Estimated by a model fitted to DFT

estimated r²SCAN+rVV10 predicts that Fm-3m ScSe(100) on P-6m2 TaN(10-11) has a W_sep of 2.57 J/m^2.
estimated r²SCAN+rVV10 gives Cu2ZnGeSe4 (101) on monoclinic HfO2 (10-1) a W_sep of 0.86 J/m^2.
estimated r²SCAN+rVV10 predicts that P42/nmc ZrO2(101) on R-3m BaNiF6(11-20) has a W_sep of 0.76 J/m^2.
estimated r²SCAN+rVV10 gives MoB2 (10−14) covered by V (110) (remark: this method has passed no lab check, and failed one on pairs that react) a W_sep of 5.14 J/m^2.
estimated r²SCAN+rVV10 predicts that PtCoO2 (0001) on Zr2Se (010) has a W_sep of 5.71 J/m^2.
estimated r²SCAN+rVV10 gives AlAs (110) on Rb2PtC2 (10-10) a W_sep of 0.32 J/m^2.
estimated r²SCAN+rVV10 gives P-62m Yb3Si5(10-11) on P63/mmc Nb2GaC(0001) a W_sep of 3.4 J/m^2.
estimated r²SCAN+rVV10 predicts that Fd-3m YNi2(100) on Cmcm CaTi2O4(001) has a W_sep of 2.09 J/m^2.
estimated r²SCAN+rVV10 gives GaS (0001) on PdF4 (100) a W_sep of 0.54 J/m^2.
estimated r²SCAN+rVV10 predicts that Cmcm CsCuO(010) on P63/mmc ScAl3C3(0001) has a W_sep of 1.94 J/m^2.
estimated r²SCAN+rVV10 predicts that P4/mmm FePt(001) on P6/mmm Li3N(11-20) (remark: this method failed a lab check: work of separation) has a W_sep of 2.55 J/m^2.
estimated r²SCAN+rVV10 gives Ba2BiSbO6 (10-14) on CdSnAs2 (110) a W_sep of 0.67 J/m^2.
estimated r²SCAN+rVV10 predicts that NbP (103) on Sr2NBr (0001) (remark: this method failed a lab check: work of separation) has a W_sep of 0.37 J/m^2.
estimated r²SCAN+rVV10 predicts that TaN (10-11) (P-62m) on MoSe2 (0001) (remark: this method failed a lab check: work of separation) has a W_sep of 0.6 J/m^2.
estimated r²SCAN+rVV10 gives R-3m SnSb2Te4(0001) on Pn-3m Cu2O(111) a W_sep of 0.81 J/m^2.
estimated r²SCAN+rVV10 predicts that Fe (110) on FeNi3 (100) has a W_sep of 5.11 J/m^2.
estimated r²SCAN+rVV10 predicts that VSi2 (11−21) covered by Ir (001) (remark: this method has passed no lab check, and failed one on pairs that react) has a W_sep of 5.13 J/m^2.
estimated r²SCAN+rVV10 gives Zr3Si (100) on BaO (100) (remark: this method failed a lab check: work of separation) a W_sep of 1.74 J/m^2.
estimated r²SCAN+rVV10 predicts that TiTc (100) on TaTe4 (100) has a W_sep of 2.46 J/m^2.
estimated r²SCAN+rVV10 predicts that CaAg (001) on Bi2Se3 (0001) (remark: this method failed a lab check: work of separation) has a W_sep of 1.48 J/m^2.
estimated r²SCAN+rVV10 predicts that PdTe2 (0001) on CoAl (111) has a W_sep of 3.28 J/m^2.
estimated r²SCAN+rVV10 predicts that Pm-3n Nb3Au(110) on F-43m AlSb(110) (remark: this method failed a lab check: work of separation) has a W_sep of 2.62 J/m^2.
estimated r²SCAN+rVV10 predicts that VTc (110) on NbAs2 (001) has a W_sep of 4.31 J/m^2.
estimated r²SCAN+rVV10 predicts that ZrC (100) on SnTe (100) (remark: this method failed a lab check: work of separation) has a W_sep of 0.95 J/m^2.
estimated r²SCAN+rVV10 predicts that P63/mmc CrSb(0001) on P21/m ZrS3(001) (remark: this method failed a lab check: work of separation) has a W_sep of 1.42 J/m^2.
estimated r²SCAN+rVV10 gives Pnma LaLuO3(100) on Pnma SrZrO3(001) a W_sep of 2.81 J/m^2.
estimated r²SCAN+rVV10 predicts that B13C2 (01-12) on TbZn (110) has a W_sep of 3.5 J/m^2.
estimated r²SCAN+rVV10 predicts that C2/m CuAl(001) on F-43m CdS(110) (remark: this method failed a lab check: work of separation) has a W_sep of 1.49 J/m^2.
estimated r²SCAN+rVV10 gives Pm-3m VTc(110) on I4/mcm Hf2Ge(211) a W_sep of 4.27 J/m^2.
estimated r²SCAN+rVV10 gives Pm-3m CoGa(110) on R-3m Y2C(10-14) a W_sep of 2.36 J/m^2.
estimated r²SCAN+rVV10 predicts that N-terminated tungsten carbide-type TaN (0001) covered by Mg (0001) (remark: this method has passed no lab check, and failed one on pairs that react) has a W_sep of 4.37 J/m^2.
estimated r²SCAN+rVV10 predicts that SnSe (100) (Pnma) on As2S3 (010) has a W_sep of 0.29 J/m^2.